Mg2NiSnSe4 [Fmm2] / ML-r²SCAN / estimated band gap 0.3 eV
LaZnO2 [P-3m1, No. 164] / ML-r2SCAN+rVV10 / formation energy -2.6 eV/atom
a-Fe-Ti-B (13 at.% Ti and 9 at.% B, balance Fe) / ML-r²SCAN (remark: a learned potential made the glass; the modulus is about 15% above a fully relaxed glass's) / Young's modulus 141 GPa
non-crystalline Se-Sb-Te (28 at.% Sb and 4 at.% Te, balance Se) / ML-r2SCAN with HSE06's shift (remark: a learned potential made the glass; this method failed a lab check) / estimated Tauc gap 1.1 eV
cubic CdSe (110)/tetragonal BaWO4 (001) interface / ML-r2SCAN+rVV10 with HSE06 band edges / valence offset (film less substrate) 2.5 eV
HfCr on amorphous Al2O3 / ML-r²SCAN (remark: a learned potential made the glass; this method failed a lab check) / effective work function 3.6 eV
Zn9H13FN2O2 [P-1, No. 2] / ML-r2SCAN+rVV10 / shear modulus 10 GPa
TaOsIrZn [I41md] / ML-r²SCAN / plasma frequency 2.0 eV
Bi2ZnO6 [P321, No. 150] / ML-r²SCAN / shear modulus 57 GPa
interface of Al0.1875In0.8125P with GaAs, pseudomorphic on InP(001) / ML-HSE06 + spin-orbit coupling (remark: this method failed a lab check) / electron barrier from the first layer into the second -0.3 eV
Sr2Mg2In3 [Cmcm, No. 63], (0 1 0) surface / ML-r²SCAN / surface energy 0.6 J/m2
Ti3Mg3O [P-3m1, No. 164] / ML-GGA-PBEsol / formation energy -0.8 eV/atom
Ti (0001) deposited on VB (111) / ML-r2SCAN+rVV10 (remark: this method failed a lab check) / work of separation 5.2 J/m²
Ba3Bi2ScO9 [P-3m1] / ML-r²SCAN / shear modulus 81 GPa
orthorhombic YF3 (010)/rhombohedral Bi2Te2S (0001) interface / ML-r2SCAN+rVV10 with HSE06 band edges / valence offset (film less substrate) -5.4 eV
monolayer PtS2 supported on HfTe2 / ML-r2SCAN+rVV10 with HSE06 band edges (remark: this method failed a lab check) / electron barrier 0.7 eV
Er2NiCu3Si4 [P-4m2, No. 115] / ML-r²SCAN / shear modulus 67 GPa
Ca5Mg4V6S24 [Fddd, No. 70], (0 0 1) surface / ML-r²SCAN / surface energy 0.4 J/m2
Zr6FeAl2 on ZnS(001) / ML-r²SCAN / interface energy -0.6 J/m²
Fe7In8 [P2/m, No. 10], (0 0 1) surface / ML-r²SCAN / surface energy 0.9 J/m2
P63/mmc Ti(0001) on Fm-3m K2Se(111) / ML-r2SCAN+rVV10 with HSE06 band edges (remark: this method failed a lab check) / electron barrier -0.1 eV
YAg2Al3 [P6/mmm, No. 191] / ML-r²SCAN / estimated band gap 0.0 eV
non-crystalline hafnium germanium aluminum oxide (Hf0.55Ge0.41Al0.04O1.98) / ML-r²SCAN (remark: a learned potential made the glass) / static dielectric constant 13
Hf2GeS2 [P4/nmm, No. 129], (0 0 1) surface / ML-r²SCAN / surface energy 0.4 J/m2